Surrogate-model predictions for real and hypothetical materials:

[ML-r²SCAN] tetragonal Hf5NbAg4 in P4/mmm, #123: bare Drude plasma energy = 3.9 eV
[ML-r²SCAN] tetragonal Mg8Au in I4/mmm, #139: bare Drude plasma energy = 6.9 eV
[ML-r²SCAN] HfNbTa2 in Aem2: bare Drude plasma energy = 5.0 eV
[ML-r²SCAN] tetragonal CaPdAu6 in P4/mmm, #123: bare Drude plasma energy = 5.8 eV
[ML-r²SCAN] monoclinic CaZr9Ga3 in C2/m, #12: bare Drude plasma energy = 2.3 eV
[ML-r²SCAN] CoSiHgAu3 in Pmma: bare Drude plasma energy = 3.8 eV
[ML-r2SCAN+rVV10] orthorhombic Ca2ThS3 in Immm, #71: bare Drude plasma energy = 4.2 eV
[ML-r²SCAN] cubic ScMgPd2 in Fm-3m, #225: bare Drude plasma energy = 6.6 eV
[ML-r²SCAN] orthorhombic Sr2Pt2Al3 in Pmna, #53: bare Drude plasma energy = 3.1 eV
[ML-r2SCAN+rVV10] cubic Pr2ScSb3 in Fm-3m, #225: bare Drude plasma energy = 2.2 eV
[ML-r²SCAN] orthorhombic InHfCoIr in Pmmm, #47: bare Drude plasma energy = 3.5 eV
[ML-r²SCAN] tetragonal PrGaIr4Rh5 in I4mm, #107: bare Drude plasma energy = 3.7 eV
[ML-r²SCAN] orthorhombic HfFe2Rh2CuAl3 in Amm2, #38: bare Drude plasma energy = 3.1 eV
[ML-r²SCAN] tetragonal Mg2Co2GeIr7Ru4 in P4/mmm, #123: bare Drude plasma energy = 4.2 eV
[ML-r²SCAN] tetragonal V4PdAl in P4/mmm, #123: bare Drude plasma energy = 3.5 eV
[ML-r²SCAN] hexagonal Y3Zr4 in P6_3/m, #176: bare Drude plasma energy = 2.3 eV